# Approximate values from a learned model for real and hypothetical materials

1. Ag11CuV12F72 in C2/m: ML-r²SCAN static dielectric constant ε0 8.3
2. LaVO₄ (001) (P2₁/c) contacted by YPt₂ (100) (Fd3̄m): ML-r2SCAN+rVV10 with HSE06 band edges (remark: this method failed a lab check) n-type barrier height 0.76 eV
3. β-Al0.75In0.5Ga0.75O3/β-Ga2O3 on β-Al0.25In0.25Ga1.5O3(010): an ML model of a dielectric-dependent hybrid + SOC (remark: this method failed a lab check) conduction band offset ΔEc (positive if lower in β-Al₀.₇₅In₀.₅Ga₀.₇₅O₃) -0.02 eV
4. KDyS2 in R-3m, (0001) surface: ML-r2SCAN+rVV10 (remark: 4f levels left out) ionisation energy 2.10 eV
5. YFeO₂ in No. 166, (011̄2) surface: ML-r2SCAN+rVV10 vacuum work function 2.93 eV
6. RuGe in No. 198, (110) surface, from the bulk band edges: ML-HSE ionisation energy 5.08 eV
7. Li₃AlS₂ in No. 164, (0001) surface: ML-r2SCAN+D4 surface energy γ 0.35 J/m2
8. Hf3C in P6322, (0001) surface: ML-r²SCAN surface energy γ 2.20 J/m2
9. Ba2AuCu in Amm2: ML-r²SCAN Drude plasma energy ħΩ_p 3.49 eV
10. Ge₆MoSO₁₂ in No. 1: ML-HSE ion-clamped dielectric constant 3.28
11. Rb₄Os₂Br₈ClF₅ in No. 2: ML-r2SCAN+rVV10 mh* 4.8 m_e
12. YRuGaSb₃ in No. 160: ML-r2SCAN+rVV10 formation energy from the elements -0.44 eV atom⁻¹